{"formula": "(0 0 1) W3GaCo4B4 surface", "sg": "Pm", "xc": "ML-DFT (r2SCAN)", "surface energy γ [J m-2]": 2.69}
{"formula": "(02-21) La2Cu17 surface", "sg": "R-3m", "xc": "ML-DFT (r2SCAN)", "surface energy γ [J m-2]": 1.40}
{"formula": "Y3MnCo8", "sg": "R-3m", "case": "(11-26) surface", "xc": "ML-DFT (r2SCAN)", "surface energy γ [J m-2]": 1.82}
{"formula": "(1 1 1) Ge6RhNi surface", "sg": "Pm-3", "xc": "ML-DFT (r2SCAN)", "surface energy γ [J m-2]": 0.82}
{"formula": "(0 1 0) La15Te3Pd5Ru3Pb6 surface", "sg": "Pmm2", "xc": "ML-r²SCAN+rVV10", "surface energy γ [J m-2]": 0.89}
{"formula": "Sc2OsRh3", "sg": "R-3m", "case": "(02-21) surface", "xc": "ML-DFT (r2SCAN)", "surface energy γ [J m-2]": 2.15}
{"formula": "(0 0 1) Ge4SnAu3 surface", "sg": "P2/m", "xc": "ML-r²SCAN+rVV10", "surface energy γ [J m-2]": 0.80}
{"formula": "(1 1 -2) BaYNi2P2 surface", "sg": "P-3m1", "xc": "ML-r²SCAN+rVV10", "surface energy γ [J m-2]": 1.20}